Machine-learning estimates, not calculations

crystal; theory; remark; result
cubic CoGa(110)/cubic GeTe(111) stack; ML-estimated r2SCAN+rVV10; this method failed a lab check: work of separation; separation work 1.49 J/m2
cubic Ir(111)/face-centered cubic Au(110) stack; ML-estimated r2SCAN+rVV10; -; separation work 3.11 J/m2
tetragonal Hf3Te2(001)/rhombohedral NdAlO3(10-14) stack; ML-estimated r2SCAN+rVV10; this method failed a lab check: work of separation; separation work 0.44 J/m2
tetragonal Hf3Si2(100)/orthorhombic SrCaSn(100) stack; ML-estimated r2SCAN+rVV10; this method failed a lab check: work of separation; separation work 1.65 J/m2
face-centered cubic Pd(110)/tetragonal NiF2(100) stack; ML-estimated r2SCAN+rVV10; this method failed a lab check: work of separation; separation work 0.76 J/m2
B2 NdZn(111)/rhombohedral double perovskite Ba2BiSbO6(01-12) stack; ML-estimated r2SCAN+rVV10; this method failed a lab check: work of separation; separation work 2.1 J/m2
B2 PrHg(110)/anti-ThCr2Si2-type Gd2BiO2(101) stack; ML-estimated r2SCAN+rVV10; -; separation work 1.6 J/m2
tetragonal Ti2N(210)/full-Heusler Co2FeAl(110) stack; ML-estimated r2SCAN+rVV10; -; separation work 4.04 J/m2
Pm-3m CoAl(110) on R-3m Bi(01-12); ML-estimated r2SCAN+rVV10; -; separation work 1.78 J/m2
orthorhombic CaAg(001)/cubic Laves phase ZrW2(100) stack; ML-estimated r2SCAN+rVV10; -; separation work 2.53 J/m2
tetragonal MoO2(100)/face-centered cubic Pd(111) stack; ML-estimated r2SCAN+rVV10; -; separation work 1.69 J/m2
hexagonal ZrB2(0001)/trigonal Tm2O2S(0001) stack; ML-estimated r2SCAN+rVV10; this method failed a lab check: work of separation; separation work 2.82 J/m2
hexagonal SrPd5(0001)/palmierite-type Sr3V2O8(0001) stack; ML-estimated r2SCAN+rVV10; this method failed a lab check: work of separation; separation work 1.34 J/m2
tetragonal Mo2N(101)/orthorhombic Ag3Sn(021) stack; ML-estimated r2SCAN+rVV10; -; separation work 3.23 J/m2
orthorhombic IrGe(001)/cubic RbBr(100) stack; ML-estimated r2SCAN+rVV10; this method failed a lab check: work of separation; separation work 0.37 J/m2
P6/mmm ThIr5(10-10) on Fddd TiGe2(010); ML-estimated r2SCAN+rVV10; -; separation work 3.68 J/m2
orthorhombic PtSi(101)/rhombohedral RbTmS2(10-14) stack; ML-estimated r2SCAN+rVV10; this method failed a lab check: work of separation; separation work 1.06 J/m2
cubic GaAs(110)/trigonal BiPO4(10-10) stack; ML-estimated r2SCAN+rVV10; -; separation work 0.34 J/m2
tetragonal CdSnAs2(100)/cubic RuSe2(100) stack; ML-estimated r2SCAN+rVV10; -; separation work 1.14 J/m2
hexagonal Ti2AlC(0001)/cubic NbC(100) stack; ML-estimated r2SCAN+rVV10; -; separation work 4.07 J/m2
rhombohedral Y2C(10-14)/face-centered cubic Ag(110) stack; ML-estimated r2SCAN+rVV10; -; separation work 1.89 J/m2
orthorhombic Ba2ZnSb2(011)/rhombohedral MoS2(0001) stack; ML-estimated r2SCAN+rVV10; -; separation work 0.36 J/m2
cementite-type Cr3C(011)/orthorhombic Ru5Si3(010) stack; ML-estimated r2SCAN+rVV10; -; separation work 5.2 J/m2
P-4m2 InGaAs2(001) [zincblende (100)] on I4/mmm Ba4As2O(001); ML-estimated r2SCAN+rVV10; -; separation work 1.1 J/m2
Pbam Y4C5(010) on Cmcm TaB(010); ML-estimated r2SCAN+rVV10; -; separation work 4.2 J/m2
cubic Fe(111)/cubic Laves phase PrMg2(111) stack; ML-estimated r2SCAN+rVV10; -; separation work 3.08 J/m2
film of Au(001) on YTaO4(010); ML-estimated r2SCAN+rVV10; this method failed a lab check: a work of adhesion's change between two substrates; ideal work of separation (W_sep) 0.61 J/m2
CuAu-I-type MnPt(001)/hexagonal Ti2InN(0001) stack; ML-estimated r2SCAN+rVV10; -; separation work 4.19 J/m2
film of AgMg(110) on Ta2C(01−12); ML-estimated r2SCAN+rVV10; this method has passed no lab check, and failed one on pairs that react; ideal work of separation (W_sep) 2.41 J/m2
orthorhombic Ir3Si4(100)/tetragonal ZrH2(101) stack; ML-estimated r2SCAN+rVV10; -; separation work 3.2 J/m2
L12-ordered CuAu3(100)/face-centered cubic Ag(100) stack; ML-estimated r2SCAN+rVV10; -; separation work 2.97 J/m2
hexagonal WC(10-10)/cubic InSb(110) stack; ML-estimated r2SCAN+rVV10; this method failed a lab check: work of separation; separation work 1.28 J/m2